Estimated by a model fitted to DFT

Calculations on Sb occupying one C site directly beside the Sc_Si substitutional defect in 4H-SiC with ML-estimated HSE06 yield a complex binding energy, Sb_C(+2) + Sc_Si(0) → Sb_C–Sc_Si(+2) of 1.26 eV.
With ML-HSE06, we obtain for the Re_In-Sn_In pair in bixbyite In2O3 a fixed-charge binding energy for Re_In(+2) + Sn_In(+1) → Re_In–Sn_In(+3) of -0.65 eV.